Estimates, from a fitted model

compound | ML-estimated band gap [electronvolts]
Bi4 Ga5 Se12 Si1 = 1.23
K2PdBr0.7Cl3.3 = 1.79
Gd0.31Dy0.69VO4 = 3.59
Cd3 Cs1 I8 Rb1 = 3.11
Na2 Pt1 Te1 (#225) = 0.82
Bi2Te0.54Se2.46 = 0.28
Zn0.96Hg0.04Pd3O6 (#65) = 1.08
Ca0.1Sr2.9Ga2N4 = 2.40
ZnW0.3S0.7O4 (#13) = 4.16
Br3 Cl3 Pt1 Rb2 = 1.88
La2Nd0.25Pr0.75P2O = 0.92
Sr4Cr6O13 = 2.76
KGeF5 = 8.25
EuGa1.85In0.15Se4 (#70) = 2.16
Eu1 In1 Li1 Mn1 O5 = 2.00
In0.1Al0.9As = 2.22
As1 Bi1 Cd2 O6 = 3.01
Hg0.3Mg0.7Se = 2.20
Tl3AsSe2.9Te0.1 = 1.27
Al1 As1 Se1 Zn1 = 2.46
CuMn(CN)4 = 3.69
K0.8Mg0.16Fe1.44Se2 = 0.72
Al2SnO3F2 = 4.27
SrBi2H2CS7 = 1.89